Sc5Sn2Sb [I4/mcm, no. 140] was studied in ML-DFT (r2SCAN), where its estimated fundamental gap including spin–orbit effects equals 0.00 eV.
La4Bi2AsSb [P2/m, no. 10] was studied in ML-r2SCAN+rVV10, where its estimated fundamental gap including spin–orbit effects equals 0.00 eV.
Within ML-DFT (r2SCAN), Li2HgVO4 [Pmn21] is found to have an estimated fundamental gap including spin–orbit effects of 0.86 eV.
Within ML-hybrid DFT (HSE06), GeSe3 [P21/m, no. 11] is found to have an estimated fundamental gap including spin–orbit effects of 0.16 eV.
TlPbVCl6 [C2] was studied in ML-r2SCAN+U+rVV10, where its estimated fundamental gap including spin–orbit effects equals 1.28 eV.
Within ML-r2SCAN+U, Cr(IO3)(TeO3) [P3, no. 143] is found to have an estimated fundamental gap including spin–orbit effects of 2.07 eV.
Ba4Zn3SbAs4 [Cmc21, no. 36] was studied in ML-hybrid DFT (HSE06), where its estimated fundamental gap including spin–orbit effects equals 0.03 eV.
K4PbO4 [P21/c, no. 14] was studied in ML-hybrid DFT (HSE06), where its estimated fundamental gap including spin–orbit effects equals 3.12 eV.
Within ML-hybrid DFT (HSE06), K2PtO2 [Immm, no. 71] is found to have an estimated fundamental gap including spin–orbit effects of 3.23 eV.
KNaTl2Se4 [P2/m, no. 10] was studied in ML-hybrid DFT (HSE06), where its estimated fundamental gap including spin–orbit effects equals 0.62 eV.
CaPd3Bi [Imma, no. 74] was studied in ML-DFT (r2SCAN), where its estimated fundamental gap including spin–orbit effects equals 0.00 eV.
Mg2Al2Tl3Co15As3 [Pm, no. 6] was studied in ML-hybrid DFT (HSE06), where its estimated fundamental gap including spin–orbit effects equals 0.06 eV.
CsTaH6 [C2/c, no. 15] was studied in ML-r2SCAN+rVV10, where its estimated fundamental gap including spin–orbit effects equals 3.36 eV.
Cs2Pt [Fm-3m] was studied in ML-DFT (r2SCAN), where its estimated fundamental gap including spin–orbit effects equals 1.75 eV.
potassium hexafluororhenate(IV) (K2ReF6) [P42/mnm, no. 136] was studied in ML-DFT (r2SCAN), where its estimated fundamental gap including spin–orbit effects equals 2.43 eV.
BaCa2 [Pnma, no. 62] was studied in ML-hybrid DFT (HSE06), where its estimated fundamental gap including spin–orbit effects equals 0.09 eV.